At room temperature, Si2Pd5 has an ML-estimated formation enthalpy of -0.66 eV/atom.
This thesis concerns Ga2Ta2Ho2Ba4O15, which has an ML-estimated forbidden gap of 3.9 eV.
Exercise 4. Use the fact that the ML-estimated enthalpy of formation ΔH_f of Cu3Al2Si3O12 is -2.40 eV/atom.
Co2LiO2 shows an ML-estimated heat of formation of around -1.35 eV/at..
P4/mnc Na5Al2.55Sc0.45F14 sample notes — ML-estimated band gap E_g should be 9.95 electron volts.
As for Pt0.79Ru0.21, its ML-estimated bulk modulus is 277 GPa.
The ML-estimated mean atomic volume of Cs2EuSiSe5 is roughly 33 Å³.
Note that the room-temperature ML-estimated Debye temperature Θ_D of Ga4ZnYb (P-6m2) is 220 K.